# Approximate values from a learned model for known or invented materials (not simulated directly)

ML-r²SCAN run on Ca2Cu3Sn5 (Pnma, #62), neutral Ca vacancy, Ca-rich chemical potentials finished: formation energy E_f = 2.36 eV
ML-r2SCAN+U+rVV10 run on Tm2NiMnO6 (P21/c, #14) finished: E_form = -2.92 eV atom⁻¹
ML-r2SCAN+rVV10 run on scandium(III) telluride (P-3m1, #164) finished: average electron effective mass = 0.66 m₀
ML-r²SCAN run on SbO(PO4) (P212121, #19) finished: hole effective mass mp* = 6.8 m₀
ML-r2SCAN+D4 run on KPtAsS2 (P21, #4) finished: shear modulus G = 12.6 GPa
ML-r²SCAN run on BaZn7Fe48Si7Ge (C2/m, #12), (101) slab finished: work function φ = 3.92 eV
ML-HSE run on Ti2IrO6 (Pbcn, #60) finished: εs = 49.6
ML-r²SCAN run on crystalline Tc3TiN4/amorphous ZrO2 (remark: a learned potential made the glass) finished: unrelaxed work of separation = 2.23 J/m²
ML-HSE run on GdAl3O6 (P31m, #157) finished: predicted Eg = 6.17 eV
ML-r²SCAN run on Y3Hf5Zr35Al15Pd2 (P4/mmm) finished: shear modulus G = 52 GPa
ML-r2SCAN with HSE06 band edges run on Li6Ho(BO3)3 (P21/c, #14), H interstitial, at the allowed chemical potentials that minimize its formation energy (remark: further charges may be stable) finished: formation energy ΔEf with the Fermi level at the center of the bandgap = 1.69 eV
ML-r²SCAN run on Rh8Al (I4/mmm, #139), (110) slab finished: work function φ = 4.93 eV